Approximate values from a learned model for known or invented materials.

a ZrN/Ge(110) Schottky junction was studied in ML-r²SCAN, where its interface energy equals 1.60 J/m².

amorphous Ta–Si–Ti–O (15.1 at.% Ta, 8.9 at.% Si, 6.8 at.% Ti and 69.2 at.% O) was studied in an ML model of a learned potential, where its density equals 4.86 g/cm³.

Within ML-HSE, Ta on Sc's site in ScTaO4 in Pnc2 (remark: further charges may be stable) is found to have a transition level above valence band (0/-1) of 4.96 eV.

Within ML-HSE, Y6Ir5Zn in Immm is found to have a predicted band gap of 0.00 eV.

Within ML-HSE06 + spin-orbit coupling, the GaSb/Zn0.5Cd0.5Te heterojunction grown on ZnTe(001) (remark: this method failed a lab check) is found to have a hole barrier from the first layer into the second of 0.62 eV.

Within ML-HSE, Ho4TaSb3O16 in Ama2 (remark: 4f levels left out) is found to have a predicted band gap of 4.54 eV.

a (001)-oriented Zn3Fe2S5 surface in Immm was studied in ML-r2SCAN+U, where its ionization energy equals 5.42 eV.

Fm-3m Al(100) grown on Cmcm Zr3AlN(001) was studied in ML-r2SCAN+rVV10 (remark: this method failed a lab check), where its work of separation equals 2.82 J/m².

Ba_Ga in Ba2GaO3 in P2_1/c was studied in ML-DD-RSH-CAM (remark: further charges may be stable), where its transition level above valence band (+1/0) equals 1.49 eV.

La2Pd4Sn3Si in P-4m2 was studied in ML-r²SCAN, where its shear modulus equals 28.1 GPa.

Fr2SeCl6 in Fm-3m was studied in ML-r2SCAN+rVV10, where its electron effective mass equals 0.69 electron masses.

Within ML-r2SCAN+rVV10, amorphous B–La–Zr–O (19 at.% B, 18.6 at.% La, 2 at.% Zr and 60.4 at.% O) (remark: a learned potential made the glass) is found to have a formation energy of -3.30 eV/atom.